Properties predicted by machine learning for materials that may not exist (not simulated directly):

XeIF₇ (110) (I4/m) on top of Ba₂PdF₆ (100) (Cmce) by ML-r2SCAN+rVV10 (remark: this method failed a lab check) -> work of separation W_sep 0.41 J m-2
NaMgF₃ (101) (Pnma) on top of SrS₂ (112) (I4/mcm), lattice match 3 by ML-r2SCAN+rVV10 (remark: this method failed a lab check) -> work of separation W_sep 0.90 J m-2
FeRh (110) (Pm3̄m) on top of La₂O₃ (0001) (P3̄m1) by ML-r2SCAN+rVV10 (remark: this method failed a lab check) -> work of separation W_sep 1.46 J m-2
Fd-3m La2Zr2O7(110) on I4/mcm FeSn2(110) by ML-r2SCAN+rVV10 (remark: this method failed a lab check) -> work of separation W_sep 0.78 J m-2
Si₃Ge (110) (P4̄m2) [diamond structure (100)] on top of Si (111) (Fd3̄m) by ML-r2SCAN+rVV10 (remark: this method failed a lab check) -> work of separation W_sep 2.65 J m-2
HfSi₂ (010) (Cmcm) on top of Zn₂V₂O₇ (110) (C2/m), lattice match 2 by ML-r2SCAN+rVV10 (remark: this method failed a lab check) -> work of separation W_sep 2.40 J m-2
P42/mnm CoF2(100) on P63mc GaN(11-20) by ML-r2SCAN+rVV10 (remark: this method failed a lab check) -> work of separation W_sep 1.94 J m-2
ZnTe (110) (F4̄3m) on top of TlErS₂ (0001) (R3̄m) by ML-r2SCAN+rVV10 (remark: this method failed a lab check) -> work of separation W_sep 0.20 J m-2
Cs (110) (Im3̄m) on top of InGaAs₂ (100) (P4̄m2) [zincblende (110)] by ML-r2SCAN+rVV10 (remark: this method failed a lab check) -> work of separation W_sep 0.73 J m-2
BaTiO₃ (100) (P4mm) on top of BiI₃ (0001) (R3̄) by ML-r2SCAN+rVV10 (remark: this method failed a lab check) -> work of separation W_sep 0.31 J m-2
TmTl (111) (Pm3̄m) on top of InGaZnO₄ (112̄0) (R3m) by ML-r2SCAN+rVV10 (remark: this method failed a lab check) -> work of separation W_sep 3.07 J m-2
Al (110) (Fm3̄m) on top of Nd₂O₂Se (011̄1) (P3̄m1) by ML-r2SCAN+rVV10 (remark: this method failed a lab check) -> work of separation W_sep 0.91 J m-2
Fm-3m TiN(100) on P63/mmc InGaO3(0001) by ML-r2SCAN+rVV10 (remark: this method failed a lab check) -> work of separation W_sep 1.69 J m-2
C2/c Cu6Sn5(001) on P42/mnm MgF2(110) by ML-r2SCAN+rVV10 (remark: this method failed a lab check) -> work of separation W_sep 0.43 J m-2
SnSe (010) (Cmcm) on top of CaTe (100) (Fm3̄m) by ML-r2SCAN+rVV10 (remark: this method failed a lab check) -> work of separation W_sep 0.42 J m-2
PrScO₃ (101) (Pnma) on top of Cu₂CdSiTe₄ (001) (I4̄2m) by ML-r2SCAN+rVV10 (remark: this method failed a lab check) -> work of separation W_sep 0.90 J m-2
TiN (100) (Fm3̄m) on top of PdS (001) (P4₂/m) by ML-r2SCAN+rVV10 (remark: this method failed a lab check) -> work of separation W_sep 1.56 J m-2
Mo₃B₂ (201) (P4/mbm) on top of CuI (110) (F4̄3m) by ML-r2SCAN+rVV10 (remark: this method failed a lab check) -> work of separation W_sep 1.38 J m-2
Fm-3m SnTe(100) on Fd-3m HfMo2(110), fit 2 by ML-r2SCAN+rVV10 (remark: this method failed a lab check) -> work of separation W_sep 2.88 J m-2
SrAg₅ (101̄0) (P6/mmm) on top of LaInO₃ (110) (Pnma) by ML-r2SCAN+rVV10 (remark: this method failed a lab check) -> work of separation W_sep 1.67 J m-2
Pm-3m NiAl(110) on C2/m Sc2Si2O7(110) by ML-r2SCAN+rVV10 (remark: this method failed a lab check) -> work of separation W_sep 0.79 J m-2
BaO₂H₂ (101̄) (P2₁/c) on top of NaTmS₂ (0001) (R3̄m) by ML-r2SCAN+rVV10 (remark: this method failed a lab check) -> work of separation W_sep 0.84 J m-2
FeAs₂ (101) (Pnnm) on top of Bi₂OS₂ (001) (P4/nmm) by ML-r2SCAN+rVV10 (remark: this method failed a lab check) -> work of separation W_sep 1.02 J m-2
I4/mcm Hf2Si(211) on P63/mmc V2AlC(0001), fit 2 by ML-r2SCAN+rVV10 (remark: this method failed a lab check) -> work of separation W_sep 4.56 J m-2